Task: estimate the ML-r2SCAN+rVV10 with HSE06 band edges result for a Rb2PbCl6(110)/Si(110) heterostructure, fit 2.
Answer: Ev(film) - Ev(substrate) -1.84 eV

Task: estimate the ML-r2SCAN+rVV10 result for amorphous silicon potassium phosphorus oxide (Si0.46K0.4P0.14O1.47) (remark: a learned potential made the glass).
Answer: energy of formation -2.70 eV atom⁻¹